Machine-learning estimates, not calculations

| formula | method | remark | work of separation [J/m2] |
|---|---|---|---|
| platinum diselenide (0001) (P3̄m1) grown on MgPd(110) (Pm3̄m) | surrogate r2SCAN+rVV10 | - | 1.3 |
| P4/mmm NbIr(100) on P63/mmc Ti(0001) | surrogate r2SCAN+rVV10 | - | 5.7 |
| P6/mmm LaZn5(0001) on C2/c CaGa4O7(100) | surrogate r2SCAN+rVV10 | this method failed a lab check: work of separation | 2.3 |
| magnesium telluride (101̄0) (P6₃mc) grown on Ba₂HfS₄(101) (I4/mmm) | surrogate r2SCAN+rVV10 | - | 0.6 |
| cesium(110) (Im3̄m) grown on LiGa(100) (Fd3̄m) | surrogate r2SCAN+rVV10 | - | 0.6 |
| Nb₃B₄(001) (Immm) grown on magnesium silicon nitride (010) (Pna2₁) | surrogate r2SCAN+rVV10 | this method failed a lab check: work of separation | 2.5 |
| P4mm BaTiO3(110) on I4/mmm Ba2SnO4(001) | surrogate r2SCAN+rVV10 | - | 0.7 |
| HoMg(100) (Pm3̄m) grown on Ca₃Ti₂O₇(100) (Cmc2₁) | surrogate r2SCAN+rVV10 | this method failed a lab check: work of separation | 2.1 |
| titanium trialuminide (101) (I4/mmm) grown on lanthanum tristannide (100) (Pm3̄m) | surrogate r2SCAN+rVV10 | - | 2.4 |
| Sr₂Nb₅O₉(001) (P4/mmm) grown on neodymium diselenide (100) (P2₁/c) | surrogate r2SCAN+rVV10 | this method failed a lab check: work of separation | 1.4 |
| rhenium(0001)/Hf-terminated hafnium diboride (0001) | surrogate r2SCAN+rVV10 | this method has passed no lab check, and failed one on pairs that react | 5.2 |
| yttrium oxyfluoride (0001) (R3̄m) grown on aluminum phosphide (111)A (F4̄3m) | surrogate r2SCAN+rVV10 | - | 1.2 |
| thallium(0001)/Ga-terminated Ti₂GaC(0001) | surrogate r2SCAN+rVV10 | this method has passed no lab check, and failed one on pairs that react | 1.2 |
| ZrW₂(100) (Fd3̄m) grown on vanadium nitride (100) (Fm3̄m) | surrogate r2SCAN+rVV10 | - | 3.3 |
| MgPd(110) (Pm3̄m) grown on Zr₅Si₃(101̄0) (P6₃/mcm) | surrogate r2SCAN+rVV10 | - | 3.1 |
| TaRu(101) (P4/mmm) grown on KNdS₂(101̄4) (R3̄m) | surrogate r2SCAN+rVV10 | this method failed a lab check: work of separation | 1.4 |
| P-62m Pd2Ge(11-21) on P6/mmm SrAg5(0001) | surrogate r2SCAN+rVV10 | - | 2.2 |
| FeCo(110) (Pm3̄m) grown on Ti₆Ge₅(011) (Ibam) | surrogate r2SCAN+rVV10 | - | 4 |
| titanium trialuminide (101) (I4/mmm) grown on gallium phosphide (100) (F4̄3m) | surrogate r2SCAN+rVV10 | this method failed a lab check: work of separation | 2.5 |
| Ti₂AlN(0001) (P6₃/mmc) grown on tungsten diboride (0001) (P6₃/mmc) | surrogate r2SCAN+rVV10 | - | 7.2 |
| R-3m NaLuS2(10-14) on P42/mnm ZnF2(100) | surrogate r2SCAN+rVV10 | - | 0.8 |
| ThIr₅(112̄1) (P6/mmm) grown on YbHg(111) (Pm3̄m) | surrogate r2SCAN+rVV10 | - | 2.9 |
| iridium(110) (Fm3̄m) grown on Rb₂PtC₂(101̄0) (P3̄m1) | surrogate r2SCAN+rVV10 | this method failed a lab check: work of separation | 0.9 |
| scandium monotelluride (101̄3) (P6₃/mmc) grown on lithium fluoride (100) (Fm3̄m) | surrogate r2SCAN+rVV10 | this method failed a lab check: work of separation | 0.5 |
| Ta₅N₆(0001) (P6₃/mcm) grown on hafnium dodecaboride (111) (Fm3̄m) | surrogate r2SCAN+rVV10 | - | 4.2 |
| cobalt(100) (Fm3̄m) grown on gallium oxide (0001) (R3̄c) | surrogate r2SCAN+rVV10 | this method failed a lab check: work of separation | 1.6 |
| silver subfluoride (011̄1) (P3̄m1) grown on YGa₂(0001) (P6/mmm) | surrogate r2SCAN+rVV10 | - | 3.3 |
| titanium(0001) (P6₃/mmc) grown on magnesium bromide (0001) (P3̄m1) | surrogate r2SCAN+rVV10 | this method failed a lab check: work of separation | 0.3 |
| Cr₅B₃(001) (I4/mcm) grown on calcium iodide (0001) (P3̄m1) | surrogate r2SCAN+rVV10 | this method failed a lab check: work of separation | 0.3 |
| Sr₄As₂O(001) (I4/mmm) grown on Ba₃In₂O₆(001) (I4/mmm) | surrogate r2SCAN+rVV10 | - | 0.9 |
| TiGa₃(112) (I4/mmm) grown on boron nitride (0001) (P6₃/mmc) | surrogate r2SCAN+rVV10 | this method failed a lab check: work of separation | 0.3 |
| I4/mmm NbGa3(101) on Pmmn Cu3Al(100) | surrogate r2SCAN+rVV10 | - | 2.9 |